ML estimates for real and hypothetical materials (not calculations)

With ML-r2SCAN, we obtain for amorphous Ni66W26P8 (remark: a learned potential made the glass) a formation energy of 0.02 eV/atom.

Calculations on amorphous Sr44In19Te13Se24 with ML-r2SCAN+rVV10 (remark: a learned potential made the glass) yield a formation energy of -1.23 eV/atom.

Calculations on amorphous (SiO2)0.54(B2O3)0.255(Y2O3)0.204 with ML-r2SCAN+rVV10 (remark: a learned potential made the glass) yield a formation energy of -3.10 eV/atom.

With ML-r2SCAN+rVV10, we obtain for amorphous Mo59Sn41 oxide (remark: a learned potential made the glass) a formation energy of -2.07 eV/atom.

Calculations on amorphous Ga71Si29 with ML-r2SCAN (remark: a learned potential made the glass) yield a formation energy of 0.17 eV/atom.

Calculations on amorphous La0.61Y0.39O0.543N0.638 with ML-r2SCAN+rVV10 (remark: a learned potential made the glass) yield a formation energy of -2.41 eV/atom.

Calculations on amorphous (ZnO)0.684(SiO2)0.263(In2O3)0.053 with ML-r2SCAN+rVV10 (remark: a learned potential made the glass) yield a formation energy of -2.04 eV/atom.

Calculations on amorphous C71N29 (ρ = 2.428 g/cm³) with ML-r2SCAN+rVV10 (remark: a learned potential made the glass) yield a formation energy of 0.10 eV/atom.